According to ML-HSE06 hybrid DFT, an astatine atom occupying a selenium lattice site in Th2Se5 in Pbcn (remark: further charges may be stable) has a transition level above valence band (+1/0) of 1.3 eV.
According to ML-r2SCAN meta-GGA, C and N on each other's sites in Rb2CN2 in C2/m (charge: 0) has an energy to exchange two nearby atoms of 2.2 eV.
At the ML-r2SCAN meta-GGA level, amorphous GeO1.797N0.135 (remark: a learned potential made the glass) shows an estimated gap with tail states of 3.2 eV.
At the ML-r2SCAN meta-GGA level, NaSr3Si23 in Pm-3n shows a plasma frequency of 2.4 eV.
According to ML-r2SCAN with HSE06 band edges, a native rhodium interstitial in SmAgRhS4 in P1 (remark: further charges may be stable; 4f levels left out) has a transition level above valence band (+1/0) of 0.7 eV.
According to ML-r2SCAN+U, CrSnHgO6 in P42nm (remark: without LO-TO splitting) has a highest zone-center phonon of 760 cm-1.
According to ML-r2SCAN meta-GGA, a (1 1 0)-oriented surface of Cs2Gd2Mg2As2S9 in Cmcm has a surface energy of 0.4 J/m2.
At the ML-r2SCAN+rVV10 level, the single-layer PdSe2/Pb(111) interface shows a unrelaxed work of separation of 0.5 J/m².
At the ML-r2SCAN meta-GGA level, amorphous Fe83B10Zr7 (remark: a learned potential made the glass) shows a formation energy of 0.1 eV/atom.
According to ML-r2SCAN+U, NiFe10O16 in C2221 has a bulk modulus of 189 GPa.
At the ML-r2SCAN with HSE06 band edges level, a magnesium atom occupying an aluminum lattice site in Al2ZrO5 in C2/c (Δμ at the growth limit of lowest defect ΔH_f) (remark: further charges may be stable) shows a formation energy with Fermi level in mid gap of 0.1 eV.
According to ML-r2SCAN+U+rVV10, LaBiAl2Mo2O12 in Pc has a shear modulus of 89 GPa.
According to ML-HSE06 with spin–orbit coupling, Al0.5625Ga0.4375N/ZnO on Mg0.125Zn0.875O(10−10) (remark: this method failed a lab check) has a hole barrier from the first layer into the second of -0.3 eV.
According to ML-PBE0, Sn2SF2 in P-3m1 (remark: without LO-TO splitting) has a highest zone-center phonon of 306 cm-1.
According to ML-r2SCAN meta-GGA, a (0001)-oriented surface of Nb2Mg3Sn in P63/mmc has an adsorption energy of F by r2SCAN of -2.4 eV.
At the ML-r2SCAN meta-GGA level, HfNi2Ga in contact with AlP(001) shows an interface energy of 0.6 J/m².
At the ML-r2SCAN meta-GGA level, CaSe2O6 in P21/c (temperature: 300) shows a mean lattice thermal conductivity with one isotope of each element at 300 K by the Boltzmann equation in r2SCAN of 1.5 W/(m K).
According to ML-DFT-LDA, a (1 0 0)-oriented surface of Nb2MnFeRuSi in P21/m has a work function of 4.5 eV.
At the ML model of a dielectric-dependent hybrid with spin–orbit coupling level, the β-(In0.25Ga0.75)2O3–β-Ga2O3 heterointerface, coherently strained to (010)-oriented β-Ga2O3 (remark: this method failed a lab check) shows an electron barrier from the first layer into the second of 0.5 eV.
According to ML-r2SCAN+rVV10, amorphous As21Sb15Se12S52 (remark: a learned potential made the glass) has a Young's modulus of 16 GPa.
At the ML-r2SCAN meta-GGA level, Y6C3Te in P21/m shows a formation energy of -0.7 eV/atom.
At the ML-r2SCAN+rVV10 level, TlAsN2 in C2/c (temperature: 300) shows a mean lattice thermal conductivity with one isotope of each element at 300 K by the Boltzmann equation in r2SCAN of 1.4 W/(m K).
At the ML-HSE06 hybrid DFT level, a (1 0 -1)-oriented surface of scandium monosilicate (Sc2SiO5) in C2/c (from the bulk band edges) shows an ionization potential of 8.8 eV.
At the ML-RPBE level, a (1 0 3)-oriented surface of Mg4RhPt3 in I4/mmm shows an adsorption energy of CO by RPBE of -1.7 eV.